Approximate values from a learned model for known or invented materials (not calculations).

an ML model of the study of adsorption in HSE06+D4 (starting from r2SCAN's structures) run on MnMoAs (11-21) (P-62m, #189) finished: adsorption energy of O by HSE06+D4 = -1.29 eV
an ML model of the study of adsorption in HSE06 (starting from r2SCAN's structures) run on LaZn3InSe5 (C2221), (001) surface finished: adsorption energy of O by HSE06 = 1.15 eV
ML-DFT (r2SCAN) run on NiCd (111) (Fd-3m, #227) finished: adsorption energy of CO by r2SCAN = -1.67 eV
ML-RPBE run on Ga4SnAs2Te (001) (I-42m, #121) finished: adsorption energy of CO by RPBE = -0.12 eV